Machine-learning estimates, not calculations

{"compound": "fcc Cu(110)/cuprite Cu2O(110) interface", "method": "estimated r2SCAN+rVV10", "remark": "this method failed a lab check: work of separation", "work of separation [J/m²]": 2.66}
{"compound": "body-centered cubic W(110)/cubic NiMnSb(111) interface", "method": "estimated r2SCAN+rVV10", "work of separation [J/m²]": 3.97}
{"compound": "P63/mmc Ho(0001) on P6/mmm HfB2(0001)", "method": "estimated r2SCAN+rVV10", "work of separation [J/m²]": 4.71}
{"compound": "orthorhombic Cr3C2(100)/body-centered cubic Li(100) interface", "method": "estimated r2SCAN+rVV10", "work of separation [J/m²]": 2.45}
{"compound": "TiAl3-type NbGa3(001)/pyrite-type PtAs2(100) interface", "method": "estimated r2SCAN+rVV10", "remark": "this method failed a lab check: work of separation", "work of separation [J/m²]": 2.28}
{"compound": "tetragonal YB4(100)/monoclinic Ni3Sn4(20-1) interface", "method": "estimated r2SCAN+rVV10", "work of separation [J/m²]": 2.56}
{"compound": "orthorhombic Nb2C(100)/rhombohedral CaSnF6(11-20) interface", "method": "estimated r2SCAN+rVV10", "remark": "this method failed a lab check: work of separation", "work of separation [J/m²]": 2.94}
{"compound": "hexagonal ScB2(11-20)/cubic PdCu3(110) interface", "method": "estimated r2SCAN+rVV10", "work of separation [J/m²]": 3.87}
{"compound": "t-ZrO2(100)/tetragonal CdZnTe2(112) [zincblende (110)] interface", "method": "estimated r2SCAN+rVV10", "work of separation [J/m²]": 0.66}
{"compound": "face-centered cubic Au(111)/tetragonal Ni3P(101) interface", "method": "estimated r2SCAN+rVV10", "work of separation [J/m²]": 2.42}
{"compound": "cubic CoSi2(110)/L12 ScRh3(110) interface", "method": "estimated r2SCAN+rVV10", "work of separation [J/m²]": 4.41}
{"compound": "Pnma IrGe(101) on I4/mmm TaNi2(001)", "method": "estimated r2SCAN+rVV10", "work of separation [J/m²]": 4.02}